Estimates, from a fitted model

Using the thallium tin lithium hydride TlSn4Li4H2? Its ML-estimated shear modulus is 14.4 gigapascals.